Surrogate-model predictions

formula & symmetry & case & functional & remark & result \\
\hline
rutile TiO2 & - & H_i–In_Ti center & surrogate HSE & shallow levels aren't counted & transition level above valence band (0/-1) 3.18 eV \\
polar orthorhombic HfO2 & Pca2_1 & Cu_i–S_O center & ML-estimated HSE & shallow levels aren't counted & transition level above valence band (+8/+6) 0.57 eV \\
diamond (C) & - & Mn_i–H_i center & ML-HSE & shallow levels aren't counted & transition level above valence band (+1/0) 3.32 eV \\
4H-SiC & P63mc & Ga on C's site next to Mg on Si's site & ML-HSE & shallow levels aren't counted & transition level above valence band (-2/-3) 3.02 eV \\
Si & - & F_i–Ag_Si center & ML-estimated HSE & shallow levels aren't counted & transition level above valence band (0/-1) 0.84 eV \\
InP & - & Va_In–N_P center & ML-estimated HSE & shallow levels aren't counted & transition level above valence band (0/-1) 0.39 eV \\
AlN & - & O_i–H_i center & ML-predicted HSE & shallow levels aren't counted & transition level above valence band (+1/-1) 2.31 eV \\
cassiterite (SnO2) & - & N_O–C_Sn center & ML-predicted HSE & shallow levels aren't counted & transition level above valence band (+3/+2) 1.48 eV \\
beta-Si3N4 & - & Zn_Si–N_Si center & estimated HSE & shallow levels aren't counted & transition level above valence band (-3/-4) 4.55 eV \\
wurtzite GaN & P63mc & Nb on Ga's site next to interstitial Ni & estimated HSE & shallow levels aren't counted & transition level above valence band (+2/+1) 1.93 eV \\
β-Ga2O3 & C2/m & Mo on Ga's site next to a vacancy of Ga & ML-estimated HSE & shallow levels aren't counted & transition level above valence band (-1/-2) 2.91 eV \\
ordered Hf0.5Zr0.5O2 & Pc & Ti_Zr–Mg_Zr center, chemically ordered alloy & surrogate HSE & shallow levels aren't counted & transition level above valence band (+1/0) 0.73 eV \\
InGaZnO4 & P2/m & Fe_In–Ag_In center, chemically ordered alloy & ML-predicted HSE & shallow levels aren't counted & transition level above valence band (-1/-2) 1.59 eV \\
HfSiO4 & I41/amd & Si on Hf's site next to interstitial F & estimated HSE & shallow levels aren't counted & transition level above valence band (0/-1) 1.94 eV \\
zinc blende BN & - & C_i–Si_B center & ML-predicted HSE & shallow levels aren't counted & transition level above valence band (0/-1) 3.7 eV \\
alpha-Al2O3 & R-3c & Zr on Al's site next to interstitial Cl & ML-estimated HSE & shallow levels aren't counted & transition level above valence band (0/-1) 6.59 eV \\
zinc blende Si0.5Ge0.5 & - & Cu_i–Sb_Si center, chemically ordered alloy & ML-estimated HSE & shallow levels aren't counted & transition level above valence band (+2/0) 0.62 eV \\
rutile GeO2 & P4_2/mnm & Va_Ge–Sr_Ge center & ML-estimated HSE & shallow levels aren't counted & transition level above valence band (-5/-6) 3.07 eV \\
Si2N2O & Cmc21 & B on Si's site next to Nb on Si's site & surrogate HSE & shallow levels aren't counted & transition level above valence band (0/-1) 4.01 eV \\
MgO & - & F_i–Sn_Mg center & ML-estimated HSE & shallow levels aren't counted & transition level above valence band (+1/-1) 4.86 eV \\
bixbyite In2O3 & - & C_i–Ca_In center & ML-HSE & shallow levels aren't counted & transition level above valence band (+3/+1) 2.36 eV \\
cubic Y2O3 & - & Nb_Y–C_O center & ML-predicted HSE & shallow levels aren't counted & transition level above valence band (+3/+2) 2.41 eV \\